Estimated by a model fitted to DFT

crystal, case, theory, "binding energy E_b ((F_O-La_Hf) (q = +2) formed from F_O (q = +1) + La_Hf (q = +1), positive = bound) [eV]"
monoclinic HfO2, F-La pair (FO–LaHf), ML-HSE06, 0.18